A fitted model's guesses for known or invented materials (not simulated directly)

Mn4Nb5Ti (P4/mmm) / ML-r2SCAN / elastic stiffness constant C12: 118 GPa
ScNiRh (Imma) / ML-r2SCAN / elastic stiffness constant C12: 115 GPa
tetragonal S8Ge (I4/mmm) / ML-r2SCAN / elastic stiffness constant C12: 5 GPa
tetragonal BaZn2F11 (I4/mcm) / ML-r2SCAN / elastic stiffness constant C12: 39 GPa
rhombohedral Mn3SnO8 (R-3m) / ML-r²SCAN+U / elastic stiffness constant C12: 82 GPa
monoclinic YNi2Ge3Bi3 (Pm) / ML-r2SCAN / elastic stiffness constant C12: 47 GPa
rhombohedral Mg3In2S6 (R3) / ML-r²SCAN+rVV10 / elastic stiffness constant C12: 30 GPa
tetragonal RaSr2Be3Pt3O12 (P42mc) / ML-r2SCAN / elastic stiffness constant C12: 92 GPa
orthorhombic La2InCo2 (Pbam) / ML-r2SCAN / elastic stiffness constant C12: 42 GPa
tetragonal MgHf2Ag (P4/mmm) / ML-r2SCAN / elastic stiffness constant C12: 51 GPa
monoclinic PrGdCd2GeSb (C2/m) / ML-r2SCAN / elastic stiffness constant C12: 44 GPa
tetragonal MnBe5Sn4 (P4/mmm) / ML-r2SCAN / elastic stiffness constant C12: 45 GPa